# Properties predicted by machine learning for real and hypothetical materials

Calculations on monoclinic yttrium mercury molybdenum selenide (Y₂Hg₂Mo₁₅Se₂₀) (#10) with ML-r2SCAN yield an enthalpy of formation of -0.7 eV atom⁻¹.
With ML-r2SCAN+rVV10, we obtain for bilayer HgSnCl₄ (remark: this method failed a lab check) a separation work of 0.28 J m-2.
With ML-r2SCAN+U, we obtain for monoclinic bismuth lithium gold oxide (BiLi₂Au₅O₁₂) (#8) a bulk modulus B_0 of 66 GPa.
With ML-r2SCAN+rVV10 with HSE06 band edges, we obtain for ZnO (0001)A (P6₃mc) on a MnTiO₃ (0001) (R-3) substrate a VBO (ZnO − MnTiO₃) of -0.4 eV.
With ML-r2SCAN+rVV10, we obtain for the (31-1) surface of monoclinic copper mercury aluminum sulfide (CuHgAlS₃) (#8) a surface energy σ of 0.6 J m-2.
With ML-r2SCAN, we obtain for triclinic C₁₇H₁₃ClN₂O (#2) a r2SCAN-calculated ε_inf of 3.1.
Calculations on a Ni-for-Sr substitution in tetragonal barium strontium gold oxide (BaSr₄Au₂O₈) (#139) with ML-HSE06 (remark: further charges may be stable) yield an ε(-1/0) − E_v of 2.2 eV.
With ML-r2SCAN+rVV10, we obtain for bilayer PdS (remark: this method failed a lab check) a separation work of 0.50 J m-2.
With ML-r2SCAN with HSE06 band edges, we obtain for a film of TiOs on InP (110) (remark: this method failed a lab check) an n-type Schottky barrier height of 0.2 eV.
With ML-r2SCAN+rVV10, we obtain for a Pb (110) (Fm-3m)/ScTaO₄ (110) (P2/c) junction, lattice match 2 (remark: this method failed a lab check) an interface separation energy of 0.4 J m-2.
Calculations on orthorhombic lithium chromium oxide (Li₃CrO₃) (#51) with ML-r2SCAN yield an enthalpy of formation of -2.2 eV atom⁻¹.
Calculations on cubic cerium hafnium oxide (Ce₃HfO₈) (#221) with ML-r2SCAN yield a m_h* of 1.5 m0.